ML-r2SCAN with HSE06 band edges predicts that a H interstitial defect in Cs2UO2(As2O7) in Pmmn (in the growth that favours it most) (remark: further charges may be stable) has a midgap formation energy of 0.11 eV.
ML-r2SCAN with HSE06 band edges gives a Ga dopant on a P site in Ca3Si8P14 in P2_1/c (in the growth that favours it most) (remark: further charges may be stable) a midgap formation energy of 1.61 eV.